Surrogate-model predictions for real and hypothetical materials (not calculations):

[ML-DFT-r2SCAN] ordered Ho₃GaCoTe₃.₅S₃.₅ [P6₃]: hole effective mass = 1.57 m0